Estimated by a model fitted to DFT

crystal	theory	remark	separation work [J m-2]
Cmc21 Si2N2O(100) on Cm ScAl3N4(010) [wurtzite (11-20)]	ML-r2SCAN+rVV10	-	3.2
P63/mmc K3Bi(10-10) on 4H SiC(0001)A	ML-r2SCAN+rVV10	-	1.2
cubic Mg<sub>2</sub>Ge(110) with a cubic BaF<sub>2</sub>(110) overlayer	ML-r2SCAN+rVV10	-	1.1
cubic ScAl<sub>3</sub>(110) with a L12 HfIr<sub>3</sub>(110) overlayer	ML-r2SCAN+rVV10	-	6.2
WC-type ZrTe(10-10) with a B2 PrMg(100) overlayer	ML-r2SCAN+rVV10	-	1.7
cubic Si(100) with a bcc Li(100) overlayer	ML-r2SCAN+rVV10	this method failed a lab check: work of separation	2
P-3m1 Sb2Te(0001) on Im-3m Nb(100)	ML-r2SCAN+rVV10	-	2.8
tetragonal Zr<sub>2</sub>Si(001) with a rock-salt NdSb(100) overlayer	ML-r2SCAN+rVV10	-	2.2
Pm-3m TmTl(110) on Fm-3m ScB12(111)	ML-r2SCAN+rVV10	-	3.4
1T-PtTe<sub>2</sub>(0001) with a hexagonal Zr<sub>5</sub>Al<sub>3</sub>C(0001) overlayer	ML-r2SCAN+rVV10	-	2
orthorhombic Pt<sub>3</sub>Ge<sub>2</sub>(101) with an orthorhombic CaAg(010) overlayer	ML-r2SCAN+rVV10	-	2.3
I4/mmm TiGa3(112) on Pnnm Pd2B(110)	ML-r2SCAN+rVV10	-	2.5